Properties predicted by machine learning for materials that may not exist (not calculations).

| Crystal | Space group | Case | Theory | Remark | Result |
|---|---|---|---|---|---|
| SrCaHf2O6 | Imm2 | (101) surface, from the bulk band edges | ML-r2SCAN+U | - | IP 5.87 eV |
| MgHgSi2P4 | I-4 | Gd on Hg's site | ML-r2SCAN with HSE06 band edges | further charges may be stable; 4f levels left out | (+/0) defect level above the top of the valence band 2.06 eV |
| glassy Si13.5La12.2W7.2O67.1 | - | - | ML-r2SCAN with HSE06's shift | a learned potential made the glass; this method failed a lab check | estimated Tauc gap energy ET 4.66 eV |
| Pd2Si3 | P-3m1 | Si_Pd + Pd_Si antisite pair, charge: 0 | ML-r2SCAN meta-GGA | - | antisite pair formation energy (nearby sites) 1.42 eV |
| Sc4CoCu3 | P4/mmm | (201) surface | ML-r2SCAN meta-GGA | - | work function 3.42 eV |
| BiSnTe2 | R3m | - | ML-r2SCAN meta-GGA | - | bulk modulus K 31.5 GPa |
| Fm-3m barium oxide (100)/F-43m zinc telluride (110) junction | - | - | ML-r2SCAN+rVV10 with HSE06 band edges | - | valence band offset ΔEv (positive if lower in ZnTe) -0.48 eV |
| CaBe3ZnPb2N6 | C2 | (20-1) surface plane | an ML model of the study of adsorption in HSE06 (starting from r2SCAN's structures) | - | Ead of H using HSE06 -1.45 eV |
| Pt3Au/a-HfO2 gate stack | - | - | ML-r2SCAN meta-GGA | a learned potential made the glass | W_sep (unrelaxed) 1.22 J/m^2 |
| Fddd titanium disilicide (001) deposited on R3m molybdenum disulfide (0001) | - | - | ML-r2SCAN+rVV10 with HSE06 band edges | this method failed a lab check | n-type barrier height 0.40 eV |
| Pd6Ga2S9 | F222 | sulfur-site arsenic (AsS) | ML-HSE06 hybrid DFT | further charges may be stable | (0/−) defect level above the top of the valence band 0.49 eV |
| glassy SiCN:H (11 at.% Si, 76 at.% C, 8 at.% N and 5 at.% H, 2.370 g/cc) | - | - | ML-r2SCAN+rVV10 | a learned potential made the glass | E_form 0.36 eV atom⁻¹ |
| I4/mmm Sr2ZnN2(001)/P4/nmm calcium hydride iodide (001) interface | - | - | ML-r2SCAN+rVV10 | this method failed a lab check | W_sep 0.30 J/m^2 |
| CuWO3F2 | Cmmm | - | ML-r2SCAN meta-GGA | - | ion-clamped dielectric constant 3.94 |
| SrMoO4 (strontium molybdate(VI)) | P21/c | strontium-site lanthanum (LaSr), in the growth that favours it most | ML-r2SCAN with HSE06 band edges | further charges may be stable | defect formation enthalpy with the Fermi energy at midgap -1.03 eV |
| Sr3WO6 | P63/mcm | - | ML-r2SCAN meta-GGA | - | estimated bandgap 3.36 eV |